Values estimated by a neural network

ML-r2SCAN+rVV10 with HSE06 band edges predicts that the Sb (0001)–Mg-terminated KMgF3 (001) interface has an n-type Schottky barrier of 5.26 eV.

ML-HSE06 hybrid DFT predicts that vanadium at the Mg position in MgZrN2 in #166 (remark: further charges may be stable) has a charge-state transition level (0/-) referenced to the VBM of 2.13 eV.